Machine-learning estimates for materials that may not exist (not calculations):

[ML-r²SCAN] cadmium tin fluoride CdSnF4 in C2/c, No. 15: elastic shear modulus = 20 GPa
[ML-r²SCAN] Co10ErMn6Sn14V2 in I4mm, No. 107: elastic shear modulus = 58 GPa
[ML-HSE] lithium lutetium silver sulfide LiLu2AgS4 in P321, No. 150: formation energy from the elements = -1.7 eV per atom
[ML-r2SCAN with HSE06 band edges] BiF2GaO3Ra in P63/m, No. 176, gallium vacancy defect (Vac_{Ga}), at the defect's most favorable μ limit (remark: further charges may be stable): defect formation energy with EF halfway between the VBM and CBM = 2.9 eV
[ML-r2SCAN+rVV10 with HSE06 band edges] monolayer MoTe2 on Bi(01-12) (remark: this method failed a lab check): electron barrier height = 0.5 eV
[ML-r²SCAN] PtGe2 on AlN(10-10): interface energy per unit area = 1.9 J/m2
[ML-r2SCAN+rVV10] GeBi3 in R-3m: Drude plasma energy ħΩ_p = 5.3 eV
[ML-r²SCAN] EuPdIn2 intermetallic in Cmcm, No. 63, (110) surface plane: work function φ = 3.1 eV